Formula & Symmetry & Case & Theory & Remark & Result \\
\hline
rhombohedral RbCrS2 & R-3m, #166 & (01-18)-oriented surface, from the bulk band edges & ML-hybrid DFT (HSE06) & - & ionization energy 4.56 eV \\
tetragonal Sr4Hf3S10 & I4/mmm, #139 & - & ML-DFT (r2SCAN) & without LO-TO splitting & highest zone-center phonon frequency 410 cm-1 \\
orthorhombic Zr6TiSn2 & Fmmm, #69 & (0 0 1)-oriented surface & ML-DFT-PBEsol & - & work function 3.97 eV \\
tetragonal copper aluminium disulphide & P4_2/m, #84 & (1 0 0)-oriented surface, from the bulk band edges & ML-hybrid DFT (HSE06) & - & ionization energy 6.67 eV \\
amorphous Ga14Ge16Se55S15 (at.%) & - & - & an ML model of a learned potential & - & density 3.93 g/cm³ \\
Zr11Ti5In6N8 & P63/mcm & - & ML-DFT (r2SCAN) & - & predicted band gap 0.00 eV \\
trigonal RbKHfBr6 & P-31c, #163 & - & ML-r²SCAN+rVV10 & - & mean electron effective mass 9.7 m_e \\
LaPt3Be & Pm-3m & Pt and La on each other's sites, charge: 0 & ML-DFT (r2SCAN) & - & energy to exchange two nearby atoms 4.38 eV \\
KAuF6 & R-3 & - & ML-DFT (r2SCAN) & - & static dielectric constant 4.86 \\
monoclinic Co3Al2O6 & C2/m, #12 & - & ML-r²SCAN+U & without LO-TO splitting & highest zone-center phonon frequency 693 cm-1 \\
amorphous SiO2–Nb2O5–PbO (81.3 mol% SiO2, 7 mol% Nb2O5, 11.8 mol% PbO) & - & - & ML-r²SCAN with HSE06's shift & a learned potential made the glass; this method failed a lab check & predicted Tauc gap 4.70 eV \\
Ni3Sb on GaN (10-10) & - & - & ML-r²SCAN with HSE06 band edges & this method failed a lab check & electron barrier 1.23 eV \\
CaCoPt4AuSn & Pmmn & - & ML-DFT (r2SCAN) & - & predicted band gap 0.00 eV \\
monoclinic Cs2Pr6MgBr20 & Cc, #9 & - & ML-r²SCAN+rVV10 & - & bulk modulus 21.0 GPa \\
monoclinic Ca8Mg3ScCuRh2 & C2, #5 & - & ML-DFT (r2SCAN) & - & bulk modulus 29.8 GPa \\
monoclinic CaBe3O4 & P2/m, #10 & - & ML-DFT (r2SCAN) & - & predicted band gap 5.09 eV \\
cubic NaBi2Sb3O11 & Pn-3, #201 & (1 1 1)-oriented surface & ML-DFT (r2SCAN) & - & ionization energy 6.67 eV \\
monoclinic ordered Na1.5Li0.5CaHfF8 & Pc, #7 & - & ML-r²SCAN+rVV10 & - & formation energy -3.82 eV/atom \\
tetragonal ZnRh2Ge & P4/mmm, #123 & - & ML-DFT (r2SCAN) & - & plasma frequency 5.08 eV \\
Na3YSc2S6 & C2/m & Sc and Na on each other's sites, charge: 0 & ML-DFT (r2SCAN) & - & energy to exchange two nearby atoms 1.28 eV \\
cubic NbSb2Pd6Au2 & Fd-3m, #227 & - & ML-DFT (r2SCAN) & without LO-TO splitting & highest zone-center phonon frequency 205 cm-1 \\
interface of Al0.4375Ga0.5625P0.6875Sb0.3125 with Al0.75Ga0.25As0.8125P0.1875 (substrate: GaAs(001)) & - & - & ML-HSE06 with spin–orbit coupling & this method failed a lab check & hole barrier from the first layer into the second 0.50 eV \\
triclinic Sr5ScAlHg3S11 & P-1, #2 & absolute temperature 300 K & ML-r²SCAN+rVV10 & - & isotopically pure lattice thermal conductivity 0.80 W/(m K) \\
hexagonal Ca3GaN3 & P6_3/m, #176 & Ca antisite on the Ga site, at the defect's most favorable μ limit & ML-r²SCAN with HSE06 band edges & further charges may be stable & formation energy with Fermi level in mid gap 3.04 eV \\
orthorhombic ordered Ba0.2Sr0.8O & Pbcn, #60 & - & ML-r²SCAN+rVV10 & - & bulk modulus 89 GPa \\
rhombohedral GdGaSiO & R-3m, #166 & - & ML-DFT (r2SCAN) & - & predicted band gap 0.09 eV \\
Mg2ZnO3 & Cmc21 & - & ML-hybrid DFT (HSE06) & - & electronic permittivity 3.00 \\
V (110) on top of WO3 (001) (monoclinic tungsten trioxide type) & - & - & ML-r²SCAN+rVV10 & this method failed a lab check & work of separation 3.16 J/m² \\
trigonal Mg5Zn3Cu3 & P-3m1, #164 & - & ML-DFT (r2SCAN) & - & predicted band gap 0.00 eV \\
amorphous Hf54Co20Zr17Al9 oxide & - & - & ML-r²SCAN with HSE06's shift & a learned potential made the glass; this method failed a lab check & predicted Tauc gap 4.54 eV \\
AgAsICl & Cc & - & ML-HSEsol & - & static dielectric constant 8.7 \\
crystalline Nb3Ru in contact with a-HfO2 & - & - & ML-DFT (r2SCAN) & a learned potential made the glass; this method failed a lab check & effective work function 3.90 eV \\